| compound | theory | remark | result |
|---|---|---|---|
| Ge–Al0.75Ga0.25As0.6875Sb0.3125 heterointerface (substrate: GaAs(001)) | ML-HSE06 + SOC | this method failed a lab check | hole barrier from Ge into Al0.75Ga0.25As0.6875Sb0.3125 0.51 eV |
| AlAs0.875P0.125–In0.1875Al0.375Ga0.4375As heterointerface (substrate: ZnSe(110)) | ML-HSE06 + SOC | this method failed a lab check | hole barrier from AlAs0.875P0.125 into In0.1875Al0.375Ga0.4375As -0.52 eV |
| Zn0.75Mg0.25Te/In0.375Ga0.625As0.9375P0.0625 on GaAs(001) | ML-HSE06 + SOC | this method failed a lab check | hole barrier from Zn0.75Mg0.25Te into In0.375Ga0.625As0.9375P0.0625 0.11 eV |
| GaAs0.125P0.4375Sb0.4375–In0.375Ga0.625P heterointerface (substrate: In0.25Al0.75As(001)) | ML-HSE06 + SOC | this method failed a lab check | hole barrier from GaAs0.125P0.4375Sb0.4375 into In0.375Ga0.625P 0.56 eV |
| GaSb/In0.125Al0.875As0.125Sb0.875 on InAs(001) | ML-HSE06 + SOC | this method failed a lab check | hole barrier from GaSb into In0.125Al0.875As0.125Sb0.875 0.43 eV |
| In0.0625Al0.9375As0.625P0.375–Si0.9375Sn0.0625 heterointerface (substrate: Si0.75Ge0.25(001)) | ML-HSE06 + SOC | this method failed a lab check | hole barrier from In0.0625Al0.9375As0.625P0.375 into Si0.9375Sn0.0625 -0.45 eV |
| Al0.25Ga0.75As0.625Sb0.375/Al0.625Ga0.375As0.625Sb0.375 on InP(110) | ML-HSE06 + SOC | this method failed a lab check | hole barrier from Al0.25Ga0.75As0.625Sb0.375 into Al0.625Ga0.375As0.625Sb0.375 0.17 eV |
| AlAs0.25Sb0.75/AlAs0.625Sb0.375 on InP(110) | ML-HSE06 + SOC | this method failed a lab check | hole barrier from AlAs0.25Sb0.75 into AlAs0.625Sb0.375 0.37 eV |
| GaP0.625Sb0.375–AlAs0.125P0.875 heterointerface (substrate: GaAs(001)) | ML-HSE06 + SOC | this method failed a lab check | hole barrier from GaP0.625Sb0.375 into AlAs0.125P0.875 1.15 eV |
| Al0.3125Ga0.6875P/GaAs0.875Sb0.125 on GaP(001) | ML-HSE06 + SOC | this method failed a lab check | hole barrier from Al0.3125Ga0.6875P into GaAs0.875Sb0.125 -1.15 eV |
| InAs0.9375P0.0625/In0.25Ga0.75As on InAs0.9375P0.0625(110) | ML-HSE06 + SOC | this method failed a lab check | hole barrier from InAs0.9375P0.0625 into In0.25Ga0.75As -0.21 eV |
| Hg0.4375Mg0.5625S/In0.5Al0.5P on GaAs(110) | ML-HSE06 + SOC | this method failed a lab check | hole barrier from Hg0.4375Mg0.5625S into In0.5Al0.5P -0.72 eV |
| In0.3125Ga0.6875As0.375Sb0.625/Al0.125Ga0.875As0.3125Sb0.6875 on In0.75Al0.25As(001) | ML-HSE06 + SOC | this method failed a lab check | hole barrier from In0.3125Ga0.6875As0.375Sb0.625 into Al0.125Ga0.875As0.3125Sb0.6875 0.10 eV |
| GaAs0.0625Sb0.9375–In0.25Ga0.75Sb heterointerface (substrate: GaSb(001)) | ML-HSE06 + SOC | this method failed a lab check | hole barrier from GaAs0.0625Sb0.9375 into In0.25Ga0.75Sb -0.10 eV |
| Hg0.4375Cd0.25Mg0.3125Te–Hg0.375Cd0.625Se0.5625Te0.4375 heterointerface (substrate: CdTe(001)) | ML-HSE06 + SOC | this method failed a lab check | hole barrier from Hg0.4375Cd0.25Mg0.3125Te into Hg0.375Cd0.625Se0.5625Te0.4375 0.01 eV |
| In0.625Al0.375As–In0.4375Al0.1875Ga0.375As heterointerface (substrate: GaAs(001)) | ML-HSE06 + SOC | this method failed a lab check | hole barrier from In0.625Al0.375As into In0.4375Al0.1875Ga0.375As -0.02 eV |